| Crystal | Space group | System | Functional | Remark | Result |
|---|---|---|---|---|---|
| P21/c MoO2(010) on P21/m In6S7(001) | - | - | ML-r2SCAN+rVV10 with HSE06 band edges | this method failed a lab check | electron Schottky barrier 0.4 eV |
| Y2Sc2Zr2BeB11(10-10) surface | P-6m2 | - | ML-r2SCAN meta-GGA | - | electron work function 3.4 eV |
| a-Nb-Ta-Y-O-N (cation ratio Nb:Ta:Y = 50:37:13, N/(N+O) = 0.46) | - | - | ML-r2SCAN meta-GGA | a learned potential made the glass | static k value 28 |
| Li2BeSnSe4(010) surface | Pc | - | ML-r2SCAN+rVV10 | - | ionization potential (IP) 6.2 eV |
| Ce4Zr8Ga3Rh3 | C2/c | (11-1) surface | ML-r2SCAN meta-GGA | - | γ_surf 1.5 J m-2 |
| BiMg2Se3F | C2/m | - | ML-r2SCAN+rVV10 | - | hole effective mass 0.5 m_0 |
| ZrS3 monolayer/TiN(100) interface | - | - | ML-r2SCAN+rVV10 with HSE06 band edges | this method failed a lab check | electron Schottky barrier 0.2 eV |
| Fm-3m LiBr(100) on Pnma LuScO3(100) | - | - | ML-r2SCAN+rVV10 with HSE06 band edges | - | valence band offset ΔEv (positive if lower in the substrate) -0.1 eV |
| a-SiScOx (Si:Sc = 93:7) | - | - | ML-r2SCAN meta-GGA | a learned potential made the glass | estimated band gap Eg including band-tail states 5.0 eV |
| MnPt5Ge | P4/mmm | - | ML-r2SCAN meta-GGA | - | ωp 5.2 eV |
| Cs2MgSiSe4 | C2/c | temperature: 300 | ML-r2SCAN+rVV10 | - | average lattice thermal conductivity κL at 300 K without isotope scattering (Boltzmann transport equation, r2SCAN) 0.4 W/m-K |
| BaCaSi | Pnma | Li_Ca defect, in the growth that favours it most | ML-r2SCAN with HSE06 band edges | further charges may be stable | formation energy (EF = Eg/2) 0.5 eV |
| MgGa2O4 | Fd-3m | V_O migration, ion charge: -2, path: the easiest | ML-r2SCAN on a learned potential's paths | - | diffusion barrier 1.0 eV |
| Y0.5La0.5LuO3/La0.5Bi0.5In0.5Lu0.5O3 on KTaO3(001) | - | - | an ML model of a dielectric-dependent hybrid + SOC | this method failed a lab check | valence band offset ΔEv (positive if lower in the second layer) -0.4 eV |
| Al0.375In0.625As/Ga0.625In0.375As on In0.0625Al0.9375As(001) | - | - | ML-HSE06 + SOC | this method failed a lab check | valence band offset ΔEv (positive if lower in the second layer) -0.1 eV |
| amorphous SiO2/HfO2 gate stack with 50% Ta–50% Rb oxide dipole layer | - | - | ML-r2SCAN meta-GGA | a learned potential made the glass; this method failed a lab check; the HfO2 is largely crystalline | ΔVt -1.17 V |
| a-Ga0.5Zr0.3Hf0.2Ox | - | - | ML-r2SCAN+rVV10 | a learned potential made the glass | density 6.2 g/cc |
| K3NaSr2Li2Br10(110) surface | P21 | from the bulk band edges | ML-r2SCAN+rVV10 | - | ionization potential (IP) 6.8 eV |
| Ce2Ge3O9 | P63/m | - | ML-HSE06 hybrid DFT | - | low-frequency dielectric constant 11 |
| a-Ta0.67Ti0.23Pb0.1Ox | - | - | ML-r2SCAN+rVV10 | a learned potential made the glass | E-modulus 85 GPa |
| Bi2MoO6 | Pca21 | Cr_Mo defect | ML-HSE06 hybrid DFT | further charges may be stable | acceptor ionization energy (0/−1) 1.5 eV |
| Hf2Si(001) on top of Ru(10-10), coincidence cell 3 | - | - | ML-r2SCAN+rVV10 | this method failed a lab check | interfacial work of separation 5.8 J m-2 |
| amorphous Nb67Co20Ti13 oxide | - | - | ML-r2SCAN meta-GGA | a learned potential made the glass | static k value 23 |
| Im-3m Mo(111) on R3m MoS2(0001) | - | - | ML-r2SCAN+rVV10 with HSE06 band edges | this method failed a lab check | electron Schottky barrier 0.6 eV |